Estimates from a network trained on simulations.

Calculations on a-Si24As37Se39 (at.%) with ML-r2SCAN+D3 (remark: a learned potential made the glass) yield an estimated band gap excluding tail states of 1.8 eV. Calculations on amorphous Si25Al6.8Sr3.9O64.2 with ML-r²SCAN (remark: a learned potential made the glass) yield an estimated gap with tail states of 4.6 eV. Calculations on a-Si0.8Sr0.1Ta0.1O1.442N0.338 with ML-HSE06 (remark: a learned potential made the glass) yield an estimated gap with tail states of 4.0 eV. Calculations on amorphous Si13Se87 with ML-HSE06 (remark: a learned potential made the glass) yield an estimated band gap excluding tail states of 2.4 eV.